We used a machine-learned model to estimate what the named method would give for every value below; these are not calculations or measurements. Some random noise has been added.

The surrogate HSE value of the complex binding energy (neutral defects, > 0 is attractive) for the Li-Cl pair (Li_i–Cl_C) in cubic diamond (C) is 1.2 eV.
In the surrogate HSE description of O on N's site next to Pt on B's site in BN (F-43m), the binding energy E_b for neutral defects (isolated defects minus complex) is 1.42 eV.
For interstitial H complexed with a Si dopant on a Be site (H_{i}–Si_{Be}) in wurtzite BeO, surrogate HSE gives the binding energy for neutral defects (isolated defects minus complex) as about 0.2 eV.
For the (Cd_{Ga} + Re_{Ga}) complex in GaN, the binding energy of the complex (positive = bound) for neutral defects expected from surrogate HSE is 1.4 eV.
We report the surrogate HSE pairing energy (positive = bound) for neutral pair from neutral constituents for Fe_i–V_Zn in cubic SZn as 5.44 eV.
The short answer is that the surrogate HSE binding energy (positive if they attract) (between neutral defects) for the Na–Ni complex (Na_i–Ni_i) in 3C-SiC (F-43m, cubic) is about 1.78 eV.
Based on surrogate HSE, the binding energy (positive means attraction) for neutral pair from neutral constituents for an interstitial nickel atom adjacent to an interstitial boron atom in cubic ZnSe is estimated at 2.24 eV.
The surrogate HSE result for the binding energy (positive if they attract) (between neutral defects) of Bi on O's site next to Re on Cu's site in Cu2O (Pn-3m) is about 1.42 eV.
Evaluating the E<sub>bind</sub> (positive = bound) for neutral pair from neutral constituents for Bi on Ti's site next to Te on O's site in rutile TiO2 (P42/mnm) with surrogate HSE gives about 0.6 eV.
Going by surrogate HSE, the pair binding energy (neutral pair from neutral constituents, positive = bound) for a Bi–H defect pair (Bi_{In}–H_{O}) in InGaZnO4 (IGZO) (No. 10, chemically ordered alloy) should be 2.1 eV.
The value we adopt for the surrogate HSE binding energy of the complex (positive if bound) for neutral defects of Cu in an interstitial position next to Ta in an interstitial position (Cu_i–Ta_i) in bixbyite In2O3 is -0.4 eV.
For the binding energy (positive if they attract) (between neutral defects) for the complex formed by oxygen-site hydrogen and a palladium interstitial (H_O–Pdᵢ) in hexagonal La₂O₃ (No. 164), the surrogate HSE value is 4.2 eV.
The Eb (positive = bound) for neutral defects obtained with surrogate HSE for a cadmium–nitrogen defect pair (Cd_B–N_i) in cubic BN (F-43m) is about 1.2 eV.
